Surrogate-model predictions

rhombohedral HgIn(101̄4) deposited on cubic LaP(100) by ML-r2SCAN+rVV10 (remark: this method failed a lab check: work of separation) -> work per unit area to separate the interface into two free surfaces 1 J/m2
Cu3Au-type PaIr₃(100) deposited on cubic KNiF₃(100) by ML-r2SCAN+rVV10 (remark: this method failed a lab check: work of separation) -> work per unit area to separate the interface into two free surfaces 1.74 J/m2
Ga-terminated 211 MAX-type Ti₂GaC(0001)–Ga(010) interface by ML-r2SCAN+rVV10 (remark: this method has passed no lab check, and failed one on pairs that react) -> reversible work per unit area to separate the interface into two free surfaces 2.13 J/m2
orthorhombic Ag₃Sn(001) deposited on cubic LaSe(100) by ML-r2SCAN+rVV10 -> work per unit area to separate the interface into two free surfaces 1.3 J/m2